Output of a DFT surrogate for materials that may not exist (not first-principles results)

ML-r2SCAN+U shifted to the HSE06 gap gives Ag2Ni3(HPO4)(PO4)2 [Ima2] a birefringence at 589 nm of 0.0224.
ML-r2SCAN+rVV10 predicts that La2InTe [P4/mmm] has an absorption of a small sphere in water (700 to 1350 nm) of 9.0 μm²/μm³.